# Machine-learning estimates for known or invented materials (not calculations)

monolayer SnSe on CoSi2(111)
functional: ML-r2SCAN+rVV10
unrelaxed interfacial cleavage energy: 0.94 J/m²

GaAs0.25P0.75/Al0.6875Ga0.3125As0.4375Sb0.5625 on GaAs(001)
functional: ML-HSE06 + spin-orbit coupling
remark: this method failed a lab check
band offset VBM(GaAs$_{0.25}$P$_{0.75}$) − VBM(Al$_{0.6875}$Ga$_{0.3125}$As$_{0.4375}$Sb$_{0.5625}$): -0.63 eV

TaRh$_4$Mo$_3$ (space group Pmmm)
functional: ML-r²SCAN
bulk modulus K: 286 GPa

amorphous Ge41Sb13Se46
functional: ML-r2SCAN+D3
remark: a learned potential made the glass
energy of formation: -0.08 eV atom⁻¹

Tb$_2$Th$_2$Ga$_4$Ge$_5$Pt$_3$ (space group R3m)
functional: ML-r²SCAN
intrinsic resistivity at 300 K: 54 μΩ·cm

Fm-3m NaCl(100) on Pnma LaLuO3(100)
functional: ML-r2SCAN+rVV10 with HSE06 band edges
band offset VBM(NaCl) − VBM(LaLuO$_3$): -1.64 eV

Tl$_2$CuNbS$_4$ (space group Fddd)
functional: ML-HSE
predicted energy gap: 2.47 eV

Sc$_3$V$_{11}$C$_{12}$ (space group C2/m)
functional: ML-r²SCAN
predicted energy gap: 0.00 eV

Gd8Mn3Fe3O21 (space group P4mm), (102) surface
functional: ML-r²SCAN
hydrogen adsorption energy calculated with the r²SCAN functional: -1.16 eV

FeBSe3 (space group R-3c)
functional: ML-r2SCAN+U
effective mass of holes: 0.70 m_e

K2Tl2Sn2S6 (space group C2/m)
functional: ML-HSE
predicted energy gap: 2.41 eV

film of cubic GaAs(110) on rhombohedral ZnPtF$_6$(01$\bar{1}$2)
functional: ML-r2SCAN+rVV10 with HSE06 band edges
band offset VBM(GaAs) − VBM(ZnPtF$_6$): 3.20 eV

Mo$_3$N$_4$ (space group Pnnm)
functional: ML-r²SCAN
predicted energy gap: 0.00 eV

Zn$_2$Mn$_3$O$_8$ (space group P4$_3$32), neutral O vacancy, oxygen chemical potential at its upper limit
functional: ML-r2SCAN+U
E$_f$: 3.34 eV

Gd2CoSn4 (space group Amm2)
functional: ML-r²SCAN
plasma energy: 2.78 eV

a-Al$_{0.9}$Si$_{0.1}$O$_{1.33}$N$_{0.15}$/Si interface
functional: ML-r2SCAN with hybrid band edges
remark: a learned potential made the glass; this method failed a lab check
band offset CBM(Al$_{0.9}$Si$_{0.1}$O$_{1.33}$N$_{0.15}$) − CBM(Si): 1.47 eV

AlAs/Si0.65625Ge0.34375 on GaP0.375Sb0.625(110)
functional: ML-HSE06 + spin-orbit coupling
remark: this method failed a lab check
band offset CBM(Si$_{0.65625}$Ge$_{0.34375}$) − CBM(AlAs): -0.53 eV

Rb$_3$Mn$_2$I$_2$Cl$_5$ (space group F$\bar{4}$3m)
functional: ML-r2SCAN+U+rVV10
conduction-band effective mass: 1.78 m_e

ZrAgNi$_2$Al$_2$ (space group P$\bar{3}$m1)
functional: ML-r²SCAN
predicted energy gap: 0.00 eV

Ba$_5$NbP$_4$HO$_{15}$ (space group Pna2$_1$)
functional: ML-HSE
predicted energy gap: 2.38 eV

MgCdHgF6 (space group P21)
functional: ML-r²SCAN
E$_f$: -2.61 eV atom⁻¹

KS$_2$O$_3$ (potassium tetrathionate) (space group Cc)
functional: ML-r2SCAN+D4
E$_f$: -1.37 eV atom⁻¹

Au (gold) (space group P6$_3$/mmc), dilute Cu impurity
functional: ML-r²SCAN
solution energy referenced to the solute's elemental chemical potential: 0.07 eV

Ba(110)/TiO2-ended BaTiO$_3$(001) (cubic perovskite structure) stack
functional: ML-r2SCAN+rVV10
remark: this method failed a lab check
W$_{sep}$: 2.20 J/m²